{"formula": "Cd₂Ge₂AsN₃", "sg": "C2", "case": "(111̄) slab, from the bulk band edges", "xc": "ML-hybrid DFT (HSE06)", "E_vac − E_CBM [eV]": 4.3}
{"formula": "WGe₂O₆", "sg": "C2/c", "case": "(111̄) slab, from the bulk band edges", "xc": "ML-r2SCAN+U", "E_vac − E_CBM [eV]": 4.7}
{"formula": "GaCrV₂O₆", "sg": "R3", "case": "(0001) slab, from the bulk band edges", "xc": "ML-hybrid DFT (HSE06)", "E_vac − E_CBM [eV]": 2.9}
{"formula": "CdAgIr3O6", "sg": "C2/c", "case": "(110) surface, from the bulk band edges", "xc": "ML-DFT (r2SCAN)", "E_vac − E_CBM [eV]": 4.2}
{"formula": "Ca₂MgWO₆", "sg": "P2₁/c", "case": "(101̄) slab, from the bulk band edges", "xc": "ML-DFT (r2SCAN)", "E_vac − E_CBM [eV]": 3.3}
{"formula": "KPrF₄", "sg": "Pnma", "case": "(112) slab, from the bulk band edges", "xc": "ML-DFT (r2SCAN)", "remark": "4f levels left out", "E_vac − E_CBM [eV]": 0.7}
{"formula": "Sr₃Sn₂P₄", "sg": "P2₁/c", "case": "(101̄) slab, from the bulk band edges", "xc": "ML-r2SCAN+rVV10", "E_vac − E_CBM [eV]": 2.8}
{"formula": "CsNa3Li4Sn2Ge6F24", "sg": "R-3", "case": "(10-14) surface, from the bulk band edges", "xc": "ML-hybrid DFT (HSE06)", "E_vac − E_CBM [eV]": 1.4}
{"formula": "ZnIn₂SiSb₄", "sg": "I4̄2m", "case": "(110) slab, from the bulk band edges", "xc": "ML-r2SCAN+rVV10", "E_vac − E_CBM [eV]": 4.2}
{"formula": "Ba₂AlSbO₆", "sg": "C2/m", "case": "(100) slab, from the bulk band edges", "xc": "ML-hybrid DFT (HSE06)", "E_vac − E_CBM [eV]": 1.2}
{"formula": "BeGeSb₂", "sg": "I4̄2d", "case": "(101) slab, from the bulk band edges", "xc": "ML-hybrid DFT (HSE06)", "E_vac − E_CBM [eV]": 3.9}
{"formula": "FrI2F", "sg": "P4/mmm", "case": "(113) surface, from the bulk band edges", "xc": "ML-r2SCAN+rVV10", "E_vac − E_CBM [eV]": 3.9}
{"formula": "C₁₂H₁₀I₃N₂Sb", "sg": "P1̄", "case": "(001) slab, from the bulk band edges", "xc": "ML-r2SCAN+rVV10", "E_vac − E_CBM [eV]": 3.6}
{"formula": "Re₁₂H₈Br₂FeN₄", "sg": "Pnnm", "case": "(010) slab, from the bulk band edges", "xc": "ML-r2SCAN+rVV10", "E_vac − E_CBM [eV]": 4.1}
{"formula": "GeS", "sg": "Pnma", "case": "(100) slab, from the bulk band edges", "xc": "ML-hybrid DFT (HSE06)", "E_vac − E_CBM [eV]": 3.5}
{"formula": "Sr₃Sn₂VO₉", "sg": "P1̄", "case": "(001) slab, from the bulk band edges", "xc": "ML-hybrid DFT (HSE06)", "E_vac − E_CBM [eV]": 2.3}
{"formula": "B₆H₄AgN₅", "sg": "P1̄", "case": "(122) slab, from the bulk band edges", "xc": "ML-hybrid DFT (HSE06)", "E_vac − E_CBM [eV]": 2.4}
{"formula": "AgZn2AlO4", "sg": "I-42m", "case": "(101) surface, from the bulk band edges", "xc": "ML-DFT (r2SCAN)", "E_vac − E_CBM [eV]": 5.0}
{"formula": "Cs₃RbAu₂H₆", "sg": "P1", "case": "(1̄32) slab, from the bulk band edges", "xc": "ML-hybrid DFT (HSE06)", "E_vac − E_CBM [eV]": 0.8}
{"formula": "KLiWO₄", "sg": "Cc", "case": "(010) slab, from the bulk band edges", "xc": "ML-DFT (r2SCAN)", "E_vac − E_CBM [eV]": 1.7}
{"formula": "W(PO4)F", "sg": "C2/c", "case": "(11-1) surface, from the bulk band edges", "xc": "ML-r2SCAN+U", "E_vac − E_CBM [eV]": 5.6}
{"formula": "ZnCoSiO4", "sg": "Cmcm", "case": "(331) surface, from the bulk band edges", "xc": "ML-hybrid DFT (HSE06)", "E_vac − E_CBM [eV]": 3.3}
{"formula": "CsBaPO4", "sg": "Pnma", "case": "(100) surface, from the bulk band edges", "xc": "ML-DFT (r2SCAN)", "E_vac − E_CBM [eV]": -0.7}
{"formula": "BaAlO(BO₃)", "sg": "Ccc2", "case": "(010) slab, from the bulk band edges", "xc": "ML-hybrid DFT (HSE06)", "E_vac − E_CBM [eV]": 0.3}
{"formula": "GePSe", "sg": "C2/m", "case": "(101̄) slab, from the bulk band edges", "xc": "ML-r2SCAN+rVV10", "E_vac − E_CBM [eV]": 4.5}
{"formula": "ZnMoO₄", "sg": "I4₁/amd", "case": "(100) slab, from the bulk band edges", "xc": "ML-DFT (r2SCAN)", "E_vac − E_CBM [eV]": 4.6}
{"formula": "Ca₃BeS₄", "sg": "P4̄3m", "case": "(110) slab, from the bulk band edges", "xc": "ML-r2SCAN+rVV10", "E_vac − E_CBM [eV]": 1.7}
{"formula": "Be3Hf2ZrN6", "sg": "C2/m", "case": "(131) surface, from the bulk band edges", "xc": "ML-hybrid DFT (HSE06)", "E_vac − E_CBM [eV]": 2.7}
{"formula": "K₃AsO₄", "sg": "P4̄3n", "case": "(110) slab, from the bulk band edges", "xc": "ML-DFT (r2SCAN)", "E_vac − E_CBM [eV]": 0.7}
{"formula": "CuAlTeSe", "sg": "Cc", "case": "(111̄) slab, from the bulk band edges", "xc": "ML-hybrid DFT (HSE06)", "E_vac − E_CBM [eV]": 3.4}
{"formula": "SiAs", "sg": "C2/m", "case": "(001) surface, from the bulk band edges", "xc": "ML-hybrid DFT (HSE06)", "E_vac − E_CBM [eV]": 3.7}
{"formula": "Ba4CdGa2S6F4", "sg": "Cmce", "case": "(311) surface, from the bulk band edges", "xc": "ML-hybrid DFT (HSE06)", "E_vac − E_CBM [eV]": 1.9}